Formula & Method & Interface energy [J/m²] \\
\hline
ZrC/InGaAs$_2$(110) Schottky contact & ML-DFT (r2SCAN) & 0.41 \\